Machine-learning estimates, not calculations

Within ML-predicted r2SCAN+rVV10, rhombohedral Th3N4(01-15)/cubic AlP(110) is found to have a work of separation of 1.42 J/m².
Within ML-predicted r2SCAN+rVV10, orthorhombic BaTiO3(010)/trigonal SrMg2As2(0001) is found to have a work of separation of 1 J/m².
F-43m GaN(100) on P4/nmm AcOBr(001) was studied in ML-predicted r2SCAN+rVV10, where its work of separation equals 1.57 J/m².
hexagonal Ti2InN(0001)/tetragonal ZrAl3(001) was studied in ML-predicted r2SCAN+rVV10, where its work of separation equals 4.09 J/m².
the CuAu(101)–FeB-type ZrSi(111) interface was studied in ML-predicted r2SCAN+rVV10 (remark: this method has passed no lab check, and failed one on pairs that react), where its work of separation equals 2.57 J/m².
Within ML-predicted r2SCAN+rVV10, hexagonal Hf5Al3N(0001)/tetragonal MnIr(110) is found to have a work of separation of 4.48 J/m².
Within ML-predicted r2SCAN+rVV10, cubic PbS(100)/defect chalcopyrite ZnIn2Te4(001) is found to have a work of separation of 0.62 J/m².
orthorhombic Rb2S3(010)/tetragonal Ca4Sb2O(001) was studied in ML-predicted r2SCAN+rVV10, where its work of separation equals 0.41 J/m².
MAX-phase Ti2GaN(0001)/rhombohedral ZnGeO3(0001) was studied in ML-predicted r2SCAN+rVV10 (remark: this method failed a lab check: work of separation), where its work of separation equals 2.65 J/m².
Within ML-predicted r2SCAN+rVV10, cubic YP(100)/pyrite-type CuS2(100) is found to have a work of separation of 1 J/m².
tetragonal TiSb2(110)/L12 HfIr3(111) was studied in ML-predicted r2SCAN+rVV10, where its work of separation equals 3.51 J/m².
hexagonal Ru7B3(10-10)/orthorhombic InSbS3(001) was studied in ML-predicted r2SCAN+rVV10 (remark: this method failed a lab check: work of separation), where its work of separation equals 2.38 J/m².
cubic TiC(100)/pyrite-type RuSe2(100) was studied in ML-predicted r2SCAN+rVV10 (remark: this method failed a lab check: work of separation), where its work of separation equals 0.92 J/m².
Within ML-predicted r2SCAN+rVV10, Pnma ZrGe(010) on P63/mmc Tc(0001) is found to have a work of separation of 3.64 J/m².
Within ML-predicted r2SCAN+rVV10, oP10-CrB4(100)/cubic FeSi(100) (remark: this method failed a lab check: work of separation) is found to have a work of separation of 4.4 J/m².
Within ML-predicted r2SCAN+rVV10, Pbcm PbO(100) on Pnma SrCaSi(001) is found to have a work of separation of 0.65 J/m².